Machine-learning estimates, not calculations

We ran surrogate HSE on Re on Hf's site next to Sr on Hf's site in monoclinic HfO2 [P21/c] (remark: shallow levels aren't counted) and found that its transition level above valence band (+3/+1) is 0.48 eV. When the tin–lithium complex (Sn_B–Liᵢ) in hexagonal BN is calculated with ML-estimated HSE (remark: shallow levels aren't counted), the transition level above valence band (0/-1) is 5.38 eV.